# Machine-learning estimates for materials that may not exist (not calculations)

| Crystal | Symmetry | Method | Ratio of absorption cross-section to particle volume for a small sphere suspended in water at wavelengths of 700 to 1350 nm [μm²/μm³] |
|---|---|---|---|
| Al6CrRuRh4 | C2/m, No. 12 | ML-DFT-r2SCAN | 5.58 |
| GaThO | Cmcm, No. 63 | ML-DFT-r2SCAN | 5.43 |
| YMn6As4 | P-6m2 | ML-DFT-r2SCAN | 5.61 |
| Ca3AgIn2 | Cmmm, No. 65 | ML-DFT-r2SCAN | 6.31 |
| La3Nb4Ga6Ag6 | Pmm2, No. 25 | ML-DFT-r2SCAN | 4.75 |
| MnAu6Al | I4/mmm, No. 139 | ML-DFT-r2SCAN | 3.66 |
| Sc2Ni2In | P4/mbm | ML-DFT-r2SCAN | 5.25 |
| PdAu2Zn2 | Cmc2_1, No. 36 | ML-DFT-r2SCAN | 3.26 |